Machine-learning estimates, not calculations

alpha-Al2O3 in R-3c, Be on Al's site next to N on O's site | surrogate HSE (remark: shallow levels aren't counted) | transition level below conduction band (+1/0) 6.09 eV
beta-gallium sesquioxide, Ca<sub>Ga</sub>-P<sub>O</sub> complex | surrogate HSE | binding energy (positive if they attract) (Ca_Ga(-1) + P_O(+5) → Ca_Ga–P_O(+4)) 2.36 eV